Machine-learning estimates, not calculations

formula & system & functional & remark & E_C − ε(0/-1) [eV] \\
\hline
monoclinic HfO2 & Mo_Hf-Nb_Hf complex & ML-HSE06 & shallow levels aren't counted & 1.24 \\